Rough figures, taken from calculations and perturbed at random.

In approximate r²SCAN, the band offset shift (In0.25Ga0.75N − GaN) associated with a substitutional Sc impurity (Ga or In site) at the In0.25Ga0.75N/GaN(0001) interface (0.95×10¹⁴ cm⁻²) (remark: a nearly equal site gives another shift) is about 0.02 eV.
In this work, the band offset shift (In0.25Ga0.75N − GaN) for a substitutional Fe impurity (Ga or In site) at the In0.25Ga0.75N/GaN(0001) interface (2.85×10¹⁴ cm⁻²) (remark: a nearly equal site gives another shift) at the approximate HSE06 level is -0.03 eV.
The approximate HSE06 prediction for the band offset shift (In0.25Ga0.75N − GaN) of a substitutional Al impurity (Ga or In site) at the In0.25Ga0.75N/GaN(0001) interface (2.85×10¹⁴ cm⁻²) is 0.0 eV.
What does approximate r²SCAN give for the band offset shift (In0.25Ga0.75N − GaN) of a substitutional Fe impurity (Ga or In site) at the In0.25Ga0.75N/GaN(0001) interface (2.85×10¹⁴ cm⁻²) (remark: a nearly equal site gives another shift)? about -0.01 eV.
Approximate r²SCAN | Pb in place of Ge or Si at the interface of Si0.5Ge0.5 on Si(111) (1.95×10¹⁴ per cm²) (remark: the alloy is an ordered stand-in) | shift in band alignment of Si0.5Ge0.5 with respect to silicon | -0.01 eV
For the shift in band alignment of Si0.5Ge0.5 with respect to germanium for Pb in place of Ge or Si at the interface of Si0.5Ge0.5 on Ge(001) (1.55×10¹⁴ per cm²) (remark: the alloy is an ordered stand-in), the approximate r²SCAN value is -0.01 eV.
For a system consisting of N_As at the In0.5Al0.5As/In0.5Ga0.5As(001) interface (0.72×10¹⁴ cm⁻²), the approximate r²SCAN band offset shift (In0.5Al0.5As − In0.5Ga0.5As) is 0.0 eV.
Approximate r²SCAN puts the band offset shift (AlAs − GaAs) for interstitial H at the AlAs/GaAs(001) interface (1.56×10¹⁴ cm⁻²) (remark: a nearly equal site gives another shift) at -0.08 eV.
Here the shift in the band lineup of Ge with respect to Si for Sn in place of Ge or Si at the interface of Ge on Si(111) (1.95×10¹⁴ per cm²) is given by approximate r²SCAN as about 0.0 eV.
